Machine-learning estimates, not calculations

P4/mmm Sr2Nb5O9(001) on P63/mmc YCuO2(11-20) by surrogate r2SCAN+rVV10 (remark: this method failed a lab check: work of separation) → work of interfacial separation 1.64 J m⁻²
R-3m NaRhO2(10-14) on Pm-3m SrTiO3(100) by surrogate r2SCAN+rVV10 → work of interfacial separation 1.48 J m⁻²